{"formula": "Hf2MnCu", "sg": "P4/mmm", "xc": "ML-DFT (r2SCAN)", "interband ε2 (0.5 eV)": 53}